# Neural-network predictions for possibly hypothetical materials (not simulated directly)

When Ir (111)/SnS monolayer is calculated with ML-r2SCAN+rVV10 with HSE06 band edges (remark: this method failed a lab check), the electron barrier is 0.96 eV.
We ran ML-r²SCAN on trigonal MnAu2Zn5 (P3, no. 143) and found that its formation energy is -0.16 eV per atom.
We ran ML-r2SCAN with HSE06 band edges on Zr on Bi's site in Bi2Ge2O7 (C2/m) (remark: further charges may be stable) and found that its transition level above valence band (0/-1) is 2.83 eV.
When glassy silicon hafnium zirconium oxide (Hf/(Si+Hf+Zr) = 0.39, Zr/(Si+Hf+Zr) = 0.18) is calculated with ML-r2SCAN+rVV10 (remark: a learned potential made the glass), the formation energy is -3.35 eV/atom.
When cubic NaH (100)/orthorhombic BaB2Se6 (001) is calculated with ML-r2SCAN+rVV10 with HSE06 band edges, the valence offset (film less substrate) is 0.83 eV.
When cubic K3OI (110)/cubic Li2O (111) is calculated with ML-r2SCAN+rVV10 with HSE06 band edges, the valence offset (film less substrate) is 2.00 eV.
We ran ML-r2SCAN+rVV10 with HSE06 band edges on HfN (100)/PtS2 monolayer (remark: this method failed a lab check) and found that its electron barrier is 1.04 eV.
When tetragonal Cs4TiO4 (P42/nmc, no. 137) is calculated with ML-r2SCAN+rVV10, the hole mass is 4.2 m_e.